{"compound": "ordered Zn0.75Hg0.25S", "space_group": "I-42m", "system": "Zn diffusing interstitially, ion charge: 2, path: the easiest", "method": "ML-r²SCAN on a learned potential's paths", "diffusion energy barrier [eV]": 0.77}
{"compound": "Ag2ZnGeSe4", "space_group": "Pmn21", "system": "Va_Ag migration, ion charge: 1, path: the easiest", "method": "ML-r²SCAN on a learned potential's paths", "diffusion energy barrier [eV]": 0.56}
{"compound": "C24H32N6NiO12", "space_group": "P-1", "system": "O migration by the interstitial mechanism, path: the easiest", "method": "ML-r²SCAN on a learned potential's paths", "diffusion energy barrier [eV]": 0.85}
{"compound": "ordered Tc4Ge0.5Si0.5", "space_group": "Amm2", "system": "Va_Ge migration, path: the easiest", "method": "ML-r²SCAN on a learned potential's paths", "diffusion energy barrier [eV]": 1.64}
{"compound": "Li6In2Si3S14", "space_group": "P1", "system": "Li migration by the vacancy mechanism, charge: 1, path: the easiest", "method": "ML-HSE06 on a learned potential's paths", "diffusion energy barrier [eV]": 0.55}
{"compound": "BiHoS3", "space_group": "R3c", "system": "S diffusing interstitially, path: the easiest", "method": "ML-HSE06 on a learned potential's paths", "diffusion energy barrier [eV]": 0.50}
{"compound": "Ba2ScO3Cl", "space_group": "P4/nmm", "system": "Va_O migration, ion charge: -2, path: the easiest", "method": "ML-r²SCAN on a learned potential's paths", "diffusion energy barrier [eV]": 0.61}
{"compound": "CuScOS", "space_group": "P4/nmm", "system": "Va_S migration, ion charge: 2, path: the easiest", "method": "ML-r²SCAN on a learned potential's paths", "diffusion energy barrier [eV]": 0.75}